Machine-learning estimates, not calculations

rhombohedral CuAlO2(01-12) covered by BaNbO3(100) was studied in surrogate r2SCAN+rVV10 (remark: this method failed a lab check: work of separation), where its work of separation equals 1.6 J/m².

Within surrogate r2SCAN+rVV10, SnNb2O6(001) covered by V6Si5(110) (remark: this method failed a lab check: work of separation) is found to have a work of separation of 1.73 J/m².